Estimates for ideal, clean interfaces

P63/mmc PdTe(10-10) on Pm-3m RuAl(111); ML-estimated r²SCAN+rVV10; separation work: 3 J/m^2